ML-r²SCAN+rVV10 with HSE06 band edges gives a Co substitutional on Al (Co_Al) in AgAlHg₂Te₄ (I4̄2m) (remark: further charges may be stable) an E(+1/0) - E_VBM of 0.1 eV.

ML-r²SCAN with HSE06 band edges gives a Sb substitutional on Sn (Sb_Sn) in CaSnSr (Pnma) (remark: further charges may be stable) an E(+1/0) - E_VBM of 0.7 eV.

ML-HSE06 gives a Br substitutional on S (Br_S) in Pt₂RbS₃ (R3̄m) (remark: further charges may be stable) an E(+1/0) - E_VBM of 1.2 eV.

ML-HSE06 predicts that a La substitutional on Sr (La_Sr) in O₇Sr₃Ti₂ (I4/mmm) (remark: further charges may be stable) has an E(+1/0) - E_VBM of 3.5 eV.

ML-HSE06 predicts that a N substitutional on O (N_O) in BO₁₂S₃Y (C2/c) (remark: further charges may be stable) has an E(+1/0) - E_VBM of 1.2 eV.

ML-r²SCAN+rVV10 with HSE06 band edges gives Cd on Te's site in CdTe (P63mc) (remark: further charges may be stable) an E(+1/0) - E_VBM of 1.0 eV.

ML-HSE06 predicts that a F interstitial (Fᵢ) in BaF₃K (Pm3̄m) (remark: further charges may be stable) has an E(+1/0) - E_VBM of 0.3 eV.

ML-r²SCAN with HSE06 band edges gives a Si substitutional on N (Si_N) in CHf₂N₄ (P3̄m1) (remark: further charges may be stable) an E(+1/0) - E_VBM of 2.0 eV.

ML-r²SCAN with HSE06 band edges predicts that Fr on P's site in Fr5K8P3H13 (P1) (remark: further charges may be stable) has an E(+1/0) - E_VBM of 1.0 eV.

ML-r²SCAN with HSE06 band edges gives a Rh interstitial (Rhᵢ) in NiO₄Rh₂ (Fd3̄m) (remark: further charges may be stable) an E(+1/0) - E_VBM of 1.4 eV.

ML-r²SCAN with HSE06 band edges gives an As interstitial (Asᵢ) in AsGaGe₆ (I4̄2m) (remark: further charges may be stable) an E(+1/0) - E_VBM of 0.3 eV.

ML-r²SCAN with HSE06 band edges predicts that Au vacancy in KAuNpSe3 (Cmcm) (remark: further charges may be stable) has an E(+1/0) - E_VBM of 0.1 eV.

ML-r²SCAN with HSE06 band edges predicts that a Ti substitutional on La (Ti_La) in KLaO₈W₂ (C2/m) (remark: further charges may be stable) has an E(+1/0) - E_VBM of 3.5 eV.

ML-r²SCAN+rVV10 with HSE06 band edges gives S on O's site in Au2O(SeO3)2 (Pba2) (remark: further charges may be stable) an E(+1/0) - E_VBM of 0.6 eV.

ML-HSE06 predicts that a Mg substitutional on Li (Mg_Li) in Li₇P₃S₁₁ (P1̄) (remark: further charges may be stable) has an E(+1/0) - E_VBM of 2.8 eV.

ML-r²SCAN with HSE06 band edges predicts that a Zr substitutional on Lu (Zr_Lu) in BiLuO₃ (C2/c) (remark: further charges may be stable) has an E(+1/0) - E_VBM of 3.4 eV.

ML-HSE06 predicts that the F vacancy (V_F) in F₄NpO₂Tl₂ (C2/m) (remark: further charges may be stable) has an E(+1/0) - E_VBM of 2.0 eV.

ML-HSE06 gives a Fe substitutional on Zn (Fe_Zn) in inverse spinel O₄SnZn₂ (P4₁22) (remark: further charges may be stable) an E(+1/0) - E_VBM of 2.5 eV.

ML-HSE06 gives an Ir substitutional on Zn (Ir_Zn) in wurtzite-derived N₃PZn₂ (remark: further charges may be stable) an E(+1/0) - E_VBM of 1.5 eV.

ML-HSE06 gives the F vacancy (V_F) in F₅RaSc (Cmcm) (remark: further charges may be stable) an E(+1/0) - E_VBM of 7.6 eV.

ML-r²SCAN with HSE06 band edges predicts that N on O's site in BeIn2O4 (Fd-3m) (remark: further charges may be stable) has an E(+1/0) - E_VBM of 1.2 eV.

ML-HSE06 predicts that a F substitutional on S (F_S) in P₂S₆Te (R3) (remark: further charges may be stable) has an E(+1/0) - E_VBM of 1.1 eV.

ML-HSE06 predicts that a La substitutional on Sr (La_Sr) in F₅SrY (C2/c) (remark: further charges may be stable) has an E(+1/0) - E_VBM of 8.4 eV.

ML-HSE06 gives O on Te's site in InSiTe3 (C2/m) (remark: further charges may be stable) an E(+1/0) - E_VBM of 0.1 eV.